Rough figures, taken from calculations and perturbed at random.

Q: What is the approximate HSE06 hybrid DFT change in the band discontinuities (GaAs minus germanium) for substitutional Sn on the Ge site at the GaAs/Ge(001) interface (1.55×10¹⁴ per cm²)? A: about -0.01 eV.
Q: What is the approximate HSE06 hybrid DFT change in the band-edge discontinuities (Ge side minus Si side) for tin occupying Ge or Si lattice sites at the interface of germanium on (110)-oriented silicon (1.59×10¹⁴ per cm²)? A: about 0.00 eV.
The approximate HSE06 hybrid DFT functional places the change in band lineup (In0.5Al0.5P minus In0.5Ga0.5P) for the Sb-on-P substitutional defect at the interface of In0.5Al0.5P on (001)-oriented In0.5Ga0.5P (1.55×10¹⁴ per cm²) at about 0.01 eV.
Modelling the Si-on-Si0.75Ge0.25(001) heterojunction with Sn incorporated on an interfacial Ge or Si lattice site (0.41×10¹⁴ per cm²) (remark: the alloy is an ordered stand-in) with approximate r2SCAN meta-GGA, one finds that the shift in band alignment of silicon with respect to Si0.75Ge0.25 is about 0.03 eV.
The change in the band-edge discontinuities (Ge side minus Si side) obtained with approximate r2SCAN meta-GGA for lead occupying Ge or Si lattice sites at the interface of germanium on (001)-oriented silicon (0.84×10¹⁴ per cm²) is about 0.0 eV.
[approximate r2SCAN meta-GGA] The change in band lineup (In0.5Ga0.5As minus InP) for aluminum substituted for gallium or indium at the interface between In0.5Ga0.5As and the InP(001) substrate (0.72×10¹⁴ per cm²) is 0.02 eV.
